At the ML-r²SCAN+U on a learned potential's paths level, Al migration by the vacancy mechanism in Al6In2Mo3RuO20 (Cmc21) (charge: 2, path: the easiest) shows an E_mig of 2.3 eV.